Estimated by a model fitted to DFT

formula & theory & remark & interfacial work of separation [J m⁻²] \\
\hline
Fm-3m Li2S(110) on P4/nmm Bi2OS2(001) & ML-estimated r2SCAN+rVV10 & - & 0.6 \\
Fm-3m Mg2Sn(111) on P-3m1 MgCl2(0001) & ML-estimated r2SCAN+rVV10 & - & 0.18 \\
I4/mcm Ir3Si(001) on Cmcm InPO4(010) & ML-estimated r2SCAN+rVV10 & this method failed a lab check: work of separation & 1.66 \\
Cmcm CrB(010) on P21/c Ag2SiS3(001) & ML-estimated r2SCAN+rVV10 & this method failed a lab check: work of separation & 2.07 \\
P-6m2 MoP(10-10) on Pbam Ru5Si3(010) & ML-estimated r2SCAN+rVV10 & - & 3.39 \\
Fm-3m Li2S(110) on I4/mcm AgAuF4(110) & ML-estimated r2SCAN+rVV10 & - & 0.91 \\
FeB-structured HfSi(210) covered by Al(111) & ML-estimated r2SCAN+rVV10 & this method has passed no lab check, and failed one on pairs that react & 2.3 \\
Pmn21 Te2SO7(110) on Pnnm RuSb2(010) & ML-estimated r2SCAN+rVV10 & - & 0.5 \\
Pm-3m NiAl(110) on Pnnm Ti2Se(100) & ML-estimated r2SCAN+rVV10 & - & 2.57 \\
P4/mmm FePt(100) on Pm-3m LaMg(111) & ML-estimated r2SCAN+rVV10 & - & 3.42 \\
Pnma LaInO3(100) on R-3m NaLuS2(10-14) & ML-estimated r2SCAN+rVV10 & - & 1.07 \\
P63/mmc Nb4AlC3(0001) on F-43m InSb(110) & ML-estimated r2SCAN+rVV10 & this method failed a lab check: work of separation & 2.33 \\
Si-terminated X1 oxyorthosilicate-structured La2SiO5(010) covered by Zn(0001) & ML-estimated r2SCAN+rVV10 & this method failed a lab check: a work of adhesion's change between two substrates & 0.51 \\
Fm-3m Cs2TeBr6(100) on I-4 Cu2ZnSnS4(100) & ML-estimated r2SCAN+rVV10 & - & 0.17 \\
Cmcm Y3Ge4(001) on P-62m TaN(10-10) & ML-estimated r2SCAN+rVV10 & - & 3.98 \\
Fm-3m YP(100) on R-3m CaCN2(01-12) & ML-estimated r2SCAN+rVV10 & this method failed a lab check: work of separation & 0.6 \\